Learned estimates of DFT results for known or invented materials.

compound & symmetry & functional & remark & linear pressure coefficient of E$_g$ [meV/GPa] \\
\hline
FeCoTeO$_6$ & No. 6 & ML-r²SCAN+U & - & 6 \\
Nb$_2$HfBaO$_8$ & No. 164 & ML-r2SCAN & - & 10 \\
Ni$_2$Sn$_2$O$_7$ & No. 2 & ML-r2SCAN & - & 9 \\
Zr$_6$RaO$_{13}$ & No. 2 & ML-r2SCAN & - & 11 \\
RaCs$_2$O$_2$ & No. 166 & ML-r²SCAN+rVV10 & - & 65 \\
Na3LaO3 & I-43m & ML-r2SCAN & - & 55 \\
RhLi$_2$F$_6$ & No. 136 & ML-r2SCAN & - & -8 \\
Ni$_5$Co$_4$Lu$_3$Se$_6$O$_{28}$ & No. 15 & ML-r²SCAN+U & - & -20 \\
GaFeSm$_3$O$_7$ & No. 173 & ML-r2SCAN & 4f levels left out & 1 \\
C$_2$H$_2$ClN$_3$Zn & No. 14 & ML-r²SCAN+rVV10 & - & 7 \\
Al$_2$InN$_3$ & No. 8 & ML-r2SCAN & - & 30 \\
KCsErTaO5 & P4/nmm & ML-r2SCAN & 4f levels left out & 2 \\
La3MgAlTe7 & P63 & ML-r²SCAN+rVV10 & - & -57 \\
C$_{17}$H$_{14}$O & No. 2 & ML-r2SCAN & - & -94 \\
AlCaCl$_4$ & No. 97 & ML-r²SCAN+rVV10 & - & 18 \\
TlGaS$_2$O$_8$ & No. 150 & ML-r²SCAN+U & - & 86 \\